Throughout this document, values are a machine-learned model's estimates of what the named functional would produce, not calculations or measurements. Some random noise has been added.

Applied to TiN(001) on SiO2(0001) (quartz structure) with Cl at a coverage of 0.29 ML trapped beneath the film (remark: this method failed a lab check: a work of adhesion's change between two substrates), ML-estimated r2SCAN+rVV10 gives the work of separation as 0.4 J/m2.
Entry for the Er2Pt/Si(001) interface with P on a host lattice site (remark: an idealized interface): ML-estimated r2SCAN interfacial dopant segregation energy = -1.6 eV.
The film-substrate work of separation (including relaxation, with the impurity remaining on the surface where it is more stable) obtained with ML-estimated r2SCAN for Hf(0001) on Hf-ended aluminium diboride-type HfB2(0001) with O at 3.4 atoms per nm² between them (remark: not checked against measurements) is 3.3 J/m².
The ML-estimated r2SCAN functional places the impurity-modified work of separation for Cu(111) deposited over a sheet density of 2.9e14 F atoms per cm² on TaN-ended TaN(11-21) (ε-TaN structure) (remark: not checked against measurements) at about 1.1 J/m².
The value we adopt for the ML-estimated HSE06 defect-pair binding energy (all species neutral, positive for attraction) of vanadium at an interstitial site as a nearest neighbour of Se occupying one Si site in SiGe (F-43m) is 0.74 eV.
For the binding energy (drop in energy from two distant neutral defects to one neutral pair) for an interstitial Cl atom and an extra Fe atom between lattice sites in adjacent positions in the germanium lattice, the ML-estimated HSE06 value is 0.90 eV.
In the case of one H atom in an interstitial position immediately neighbouring Ca occupying one Mo site in MoS2 (P63/mmc), the pair stabilization energy (energy saved by combining two neutral defects into a neutral complex) from ML-estimated HSE06 is 1.20 eV.
When a defect pair in monolayer MoS2 with the Ca-on-Mo substitution next to a single Sb atom replacing S is treated with ML-estimated HSE06, the binding energy (drop in energy from two distant neutral defects to one neutral pair) is about 0.4 eV.
The interfacial dopant segregation energy that ML-estimated r2SCAN assigns to S substituting for Si at the plane of contact between NbRh3 and Si(001) (remark: an idealized interface) is about -1.9 eV.
ML-estimated HSE06 predicts the defect-defect binding energy for a single Cu interstitial adjacent to Mo occupying one Ge site in Ge (Fd-3m) (remark: all defects neutral) to be 2.1 eV.
Property: binding energy (cost of moving the two defects far apart, all species neutral); system: the N interstitial and substitutional La on the Zn site in adjacent positions in the zinc-blende ZnSe lattice; ML-estimated HSE06 value: 2.9 eV.
The ML-estimated r2SCAN prediction for the energy of segregation (dopant at the optimal interface site minus dopant in the semiconductor) of an interstitial Ru atom at the interface of Os (hcp) on Si(001) (remark: an idealized interface) is -2.9 eV.
The ML-estimated HSE06 number for the binding energy (energy released when two neutral defects form a neutral pair) of Ga at a site normally held by Si and As on the C sublattice side by side in 3C-SiC is 2.43 eV.
